Estimated by a model fitted to DFT

With ML-r2SCAN+rVV10, we obtain for P4/mmm NbIr(101) on Pm-3m ScAl3(111) a work of interfacial separation of 4.35 J/m^2.
Calculations on the P6_3/mcm Ti5Si3(10-11)/R-3m CaCN2(01-12) interface with ML-r2SCAN+rVV10 (remark: this method failed a lab check: work of separation) yield a work of interfacial separation of 1.31 J/m^2.
With ML-r2SCAN+rVV10, we obtain for the P4/nmm BaHCl(001)/P-43m Cu3TaTe4(100) interface a work of interfacial separation of 0.44 J/m^2.
With ML-r2SCAN+rVV10, we obtain for RuAl(110)/O-terminated PtCoO2(01−11) (delafossite type) (remark: this method has passed no lab check, and failed one on pairs that react) a work of separation (WoS) of 2.93 J/m^2.
With ML-r2SCAN+rVV10, we obtain for the C2/m Ni3Sn4(001)/P4_2/mnm RuO2(110) interface a work of interfacial separation of 1.91 J/m^2.
With ML-r2SCAN+rVV10, we obtain for P63/mmc Tm(10-10) on P212121 BaSiO3(001) (remark: this method failed a lab check: work of separation) a work of interfacial separation of 1.4 J/m^2.
Calculations on the I4/mcm W2B(101)/F-43m GaAs(100) interface with ML-r2SCAN+rVV10 (remark: this method failed a lab check: work of separation) yield a work of interfacial separation of 2.66 J/m^2.
With ML-r2SCAN+rVV10, we obtain for the P2_1 HfZrO4(001) [ferroelectric hafnia (100)]/P6_3mc CdSe(11-20) interface a work of interfacial separation of 0.83 J/m^2.
Calculations on the Fm-3m Al(110)/I-42d CuGaSe2(101) interface with ML-r2SCAN+rVV10 (remark: this method failed a lab check: work of separation) yield a work of interfacial separation of 1.12 J/m^2.
With ML-r2SCAN+rVV10, we obtain for the Pm-3m KTaO3(110)/Pnma SrZrO3(001) interface a work of interfacial separation of 3 J/m^2.
Calculations on Fm-3m Ag(111) on P63/mmc Nb2GaC(0001) with ML-r2SCAN+rVV10 yield a work of interfacial separation of 3.23 J/m^2.
Calculations on Im-3m W(100) on Imm2 Cu2SnTe3(101) with ML-r2SCAN+rVV10 yield a work of interfacial separation of 2.96 J/m^2.